formula	space group	case	method	result
BaYMnS4	P-1	at 300 K	ML-r2SCAN+rVV10	lattice thermal conductivity without isotope scattering 1.48 W/m·K
AgCoHgSiSe4	I-4	at 300 K	ML-r²SCAN	lattice thermal conductivity without isotope scattering 0.58 W/m·K
Hg<sub>4</sub>Ga<sub>2</sub>Te<sub>6</sub>IBr	P1	temperature: 300	ML-r2SCAN+rVV10	Tr(κ<sub>L</sub>)/3 of the isotopically pure material at 300 K (BTE, r2SCAN functional) 0.44 W/m·K
EuSO3	P213	-	ML-r²SCAN	Tr(κ<sub>L</sub>)/3 of the isotopically pure material at 300 K (BTE, r2SCAN functional) 1.13 W/m·K
Au<sub>2</sub>Al<sub>2</sub>Te<sub>3</sub>Se	C2	at 300 K	ML-r2SCAN+rVV10	lattice thermal conductivity without isotope scattering 0.65 W/m·K
BaZn<sub>2</sub>N<sub>2</sub>	P-43n	-	ML-r²SCAN	Tr(κ<sub>L</sub>)/3 of the isotopically pure material at 300 K (BTE, r2SCAN functional) 4.7 W/m·K
Ga4SnS5	R-3m	-	ML-r2SCAN+rVV10	Tr(κ<sub>L</sub>)/3 of the isotopically pure material at 300 K (BTE, r2SCAN functional) 5.1 W/m·K
Nb<sub>3</sub>SeBr<sub>7</sub>	Cm	at 300 K	ML-r2SCAN+rVV10	lattice thermal conductivity without isotope scattering 4.1 W/m·K
SrCa2Ga2P4	P-1	-	ML-r2SCAN+rVV10	Tr(κ<sub>L</sub>)/3 of the isotopically pure material at 300 K (BTE, r2SCAN functional) 2.89 W/m·K
La3InSe2S4	P1	-	ML-r2SCAN+rVV10	Tr(κ<sub>L</sub>)/3 of the isotopically pure material at 300 K (BTE, r2SCAN functional) 1.47 W/m·K
Na<sub>6</sub>PdGe<sub>2</sub>S<sub>8</sub>	P-1	at 300 K	ML-r2SCAN+rVV10	lattice thermal conductivity without isotope scattering 0.92 W/m·K
Zr<sub>2</sub>N<sub>2</sub>S	P6<sub>3</sub>/mmc	-	ML-r²SCAN	Tr(κ<sub>L</sub>)/3 of the isotopically pure material at 300 K (BTE, r2SCAN functional) 20.7 W/m·K